ML-r2SCAN meta-GGA gives Mg1 N1 Ni1 (No. 131) a transverse speed of sound of 4.0 km/s.

ML-r2SCAN meta-GGA predicts that Mg3 O14 P2 Sr3 Te1 (No. 150) has a transverse speed of sound of 3.1 km/s.

ML-r2SCAN meta-GGA gives CsNaNdTaO5 (P4/nmm) a transverse speed of sound of 2.4 km/s.

ML-r2SCAN meta-GGA predicts that In1 Rh6 Sb3 Sr1 (No. 166) has a transverse speed of sound of 2.4 km/s.

ML-r2SCAN meta-GGA gives Al5 Ca4 Fe1 Sr1 (No. 187) a transverse speed of sound of 3.2 km/s.

ML-r2SCAN meta-GGA predicts that Ni3 Si3 Y2 Zr1 (No. 15) has a transverse speed of sound of 3.5 km/s.

ML-r2SCAN meta-GGA predicts that Dy2Ni3Ir6Pd (P6/mmm) has a transverse speed of sound of 2.5 km/s.

ML-r2SCAN meta-GGA gives Ca1 Cu2 Rh3 (No. 191) a transverse speed of sound of 2.7 km/s.